InCuLa in P6̄2m, #189 by ML-DFT-r2SCAN => F_vib including zero-point energy at 200 K -17.3 meV atom⁻¹
HgHfO3 in P1 by ML-DFT-r2SCAN => F_vib including zero-point energy at 200 K 36.4 meV atom⁻¹
spiroffite-type Co₂Te₃O₈ by ML-r2SCAN+U => F_vib including zero-point energy at 200 K 47.8 meV atom⁻¹
SnBeCu₂S₄ in I4̄2m, #121 by ML-DFT-r2SCAN => F_vib including zero-point energy at 200 K 25.9 meV atom⁻¹